Machine-learning estimates, not calculations

Se occupying one O site and one Cu atom in an interstitial position on neighbouring sites in baddeleyite-type HfO2 was studied in ML-estimated HSE06 (remark: shallow levels aren't counted), where its ε(+2/+1) − E_V equals 2.23 eV.